Estimates, from a fitted model

# ML-estimated stiffness coefficient C11 [GPa]; ML-estimated thermal conductivity [W m⁻¹ K⁻¹]; ML-estimated Debye temperature [K]; ML-estimated formation enthalpy [eV/atom]
Ta9Ge3B: 370 15 343 -0.39
F2: 6.3 2.3 157 -0.22